Estimated by a model fitted to DFT

formula & theory & ideal work of separation [J/m^2] \\
\hline
chalcopyrite AgAlTe₂ (101)/trigonal BiPO₄ (101̄0) stack & ML-predicted r²SCAN+rVV10 & 0.76 \\